1. amorphous SiO2/HfO2 with an oxide layer of 75% V and 25% Ti: ML-DFT (r2SCAN) (remark: a learned potential made the glass; this method failed a lab check; the HfO2 is largely crystalline) threshold-voltage change (ΔVTH) -0.220 V
2. nickel antimonide (10-10) on an indium monoselenide (0001) (P63/mmc) substrate: ML-r2SCAN+rVV10 with HSE06 band edges (remark: this method failed a lab check) Schottky barrier to the conduction band 0.13 eV
3. Ag8Cd4VPb3Se12S4 [P1]: ML-hybrid DFT (HSE06) predicted band-gap energy 0.15 eV
4. Mn2VO4(OH) [Pnma]: ML-r2SCAN+U (remark: without LO-TO splitting) highest-frequency Γ mode without LO–TO splitting 3205 cm-1